Estimates for ideal, clean interfaces

We ran ML-r²SCAN+rVV10 on Ti(0001)/NdSe(100) and found that its work of separation W_sep is 2.11 J/m².
When Im-3m Cs(100) on Cmcm TaB(111) is calculated with ML-r²SCAN+rVV10, the work of separation W_sep is 0.98 J/m².
When a film of La(111) on Ti-terminated tetragonal perovskite-structured PbTiO3(100) is calculated with ML-r²SCAN+rVV10 (remark: this method failed a lab check: a work of adhesion's change between two substrates), the work of separation W_sep is 2.4 J/m².
When PdSi(101)/YB4(100) is calculated with ML-r²SCAN+rVV10, the work of separation W_sep is 2.49 J/m².
We ran ML-r²SCAN+rVV10 on TiB2(10-11)/NaN3(11-20) (remark: this method failed a lab check: work of separation) and found that its work of separation W_sep is 0.79 J/m².
When Zr3GeO8(101)/CaP(10-10) is calculated with ML-r²SCAN+rVV10, the work of separation W_sep is 1.88 J/m².
We ran ML-r²SCAN+rVV10 on Ag(100)/Rb2CaH4(001) (remark: this method failed a lab check: work of separation) and found that its work of separation W_sep is 0.47 J/m².
When ZnSe(110)/NbFeSb(110) is calculated with ML-r²SCAN+rVV10, the work of separation W_sep is 1.95 J/m².
We ran ML-r²SCAN+rVV10 on Ni3N(0001)/BiTi8O7(010) and found that its work of separation W_sep is 3.04 J/m².
We ran ML-r²SCAN+rVV10 on Fm-3m Ca(110) on Pm-3m Ba3SnO(110) and found that its work of separation W_sep is 0.8 J/m².
We ran ML-r²SCAN+rVV10 on Pnma NiSi(001) on P-3m1 NiTe2(0001) and found that its work of separation W_sep is 1.22 J/m².
We ran ML-r²SCAN+rVV10 on Cmcm CaSO4(001) on P-3m1 MgI2(0001) and found that its work of separation W_sep is 0.21 J/m².